Surrogate-model predictions for real and hypothetical materials

| Compound | Space group | Theory | Result |
|---|---|---|---|
| SrPd4Pt2 intermetallic | Pca21 | ML-r2SCAN | stiffness coefficient c66 52.3 GPa |
| GeB2Te4 | Cc | ML-r2SCAN | splitting of the top two valence bands 0.247 eV |